## Ba2DyCr2S5 [Pm]
ML-r2SCAN results
ΔE$_{f}$: -1.8 eV atom⁻¹